Estimated by a model fitted to DFT

With ML-estimated HSE06, we obtain for Nb on Ga's site next to O on N's site in wurtzite GaN in P63mc a binding energy of the pair in charge state +3 of -1.28 eV.
Calculations on the Pt_Si-Cr_i complex in silicon with ML-HSE06 yield an energy gain upon Pt_Si(-1) + Cr_i(+1) → Pt_Si–Cr_i(0) of 1.33 eV.
Calculations on substitutional Cd on the Zr site next to Y at a site normally held by Hf in HfZrO4 in Pc (an ordered alloy) with ML-HSE06 (remark: shallow levels aren't counted) yield a +1/0 ionization level above the VBM of 0.53 eV.
Calculations on a Ga_Al substitution paired with Li substituting for Al in α-Al2O3 with ML-estimated HSE06 (remark: shallow levels aren't counted) yield a +2/+1 charge-state transition energy above the VBM of 0.16 eV.
Calculations on substitutional Be on the Hf site in the first coordination shell of one Ti atom in place of a host Hf atom in monoclinic HfO2 with ML-estimated HSE06 yield a binding energy when E_F lies at the host's own trapped hole's level of 0.26 eV.
With ML-predicted HSE06, we obtain for the nearest-neighbour configuration of one F atom in place of a host O atom and Ti at a site normally held by La in hexagonal La2O3 in P-3m1 a binding energy of the pair in charge state +1 of 0.23 eV.
Calculations on the nearest-neighbour pair of Zr at a site normally held by Si and the Be-on-Si substitution in β-Si3N4 in P63/m with ML-estimated HSE06 (remark: shallow levels aren't counted) yield a transition level below conduction band (-2/-3) of 0.12 eV.
With ML-estimated HSE06, we obtain for a complex of a F_Te substitution and Nb in place of one Zn atom in ZnTe in F-43m a complex binding energy for total charge +2 of 0.07 eV.
Calculations on substitutional P on the Ni sublattice diffusing with a Ni vacancy in NiSi2 in Fm-3m (fluorite-type) with ML-estimated r2SCAN yield a rate-limiting migration barrier of 2.7 eV.
Calculations on the 1NN complex of Si at a site normally held by In with the Si_O substitutional defect in bixbyite In2O3 in Ia-3 with ML-estimated HSE06 yield a binding energy (positive if they attract) (between neutral defects) of 1.84 eV.
With ML-predicted HSE06, we obtain for the 1NN complex of the Fe interstitial with the Ca-on-Ga substitution in β-Ga2O3 a charge-conserving binding energy for Ca_Ga(0) + Fe_i(+2) → Ca_Ga–Fe_i(+2) of 0.56 eV.
Calculations on Lu atom at an interstitial site in charge state +3 in LaAlO3 (rhombohedral) with estimated HSE06 yield a migration barrier of 2.24 eV.
Calculations on Ta on Si's site next to Ti on Si's site in hafnon, HfSiO4 with estimated HSE06 yield a binding energy (positive if they attract) (between neutral defects) of 1.37 eV.
With ML-predicted HSE06, we obtain for B on N's site next to Zn on B's site in bulk hexagonal BN a binding energy associated with B_N(+1) + Zn_B(+1) + h⁺ → B_N–Zn_B(+3) of 4.66 eV.
Calculations on Fe_Si + V_Si complex in the -2 charge state in SiC in F-43m (3C) with ML-r2SCAN yield an activation energy for migration of 3.87 eV.
Calculations on a nearest-neighbor pair of substitutional strontium on the silicon sublattice and arsenic at a silicon site in alpha-quartz SiO2 with estimated HSE06 yield an equilibrium binding energy at mid-gap of 2.54 eV.
Calculations on the nearest-neighbour configuration of Cu at an interstitial site and the V_O defect in wurtzite ZnO in P63mc with ML-predicted HSE06 (remark: shallow levels aren't counted) yield a transition level above valence band (+4/+3) of 0.06 eV.
With ML-HSE06, we obtain for La occupying one Zn site directly beside Ge on the Ga sublattice in InGaZnO4 in P2/m (an ordered alloy) a binding energy (attraction positive) for Ge_Ga(+1) + La_Zn(+1) → Ge_Ga–La_Zn(+2) of -0.24 eV.
Calculations on Sb atom at an interstitial site [+1] in rutile GeO2 with estimated HSE06 yield a migration barrier of 1.16 eV.
With ML-HSE06, we obtain for a nearest-neighbor pair of substitutional Mn on the Zr sublattice and a Ba atom occupying a Zr site in monoclinic ZrO2 in P21/c (remark: shallow levels aren't counted) a E(-3/-4) − E_VBM of 3.55 eV.
With ML-estimated HSE06, we obtain for the nearest-neighbour configuration of a single Co interstitial and the Zn-on-Al substitution in wurtzite AlN (remark: shallow levels aren't counted) an energy of the +1/0 transition above the valence band top of 2.31 eV.
With surrogate HSE06, we obtain for the Mo_Ga-V_As pair in zinc-blende GaAs a binding energy (positive if they attract) (Mo_Ga(-1) + v_As(-1) → Mo_Ga–v_As(-2)) of 1.24 eV.
With estimated HSE06, we obtain for the 1NN complex of substitutional B on the Ca site with Si substituting for Ca in fluorite CaF2 a binding energy (positive if they attract) (B_Ca(+1) + Si_Ca(+2) → B_Ca–Si_Ca(+3)) of 0.4 eV.
With surrogate HSE06, we obtain for Si on Ge's site next to interstitial Cu in germanium a pair binding energy for a Fermi level at the valence band's top of 0.04 eV.
Calculations on the first-neighbour pair formed by the Ti_Si substitutional defect and a single Fe interstitial in sinoite (Si2N2O) with surrogate HSE06 (remark: shallow levels aren't counted) yield a transition level below conduction band (+1/0) of 3.67 eV.
With surrogate HSE06, we obtain for the nearest-neighbour configuration of substitutional Sc on the Ge site and substitutional P on the Ge site in SiGe, ordered as zinc blende (the real alloy is random) a binding energy with pair and constituents neutral of 1.56 eV.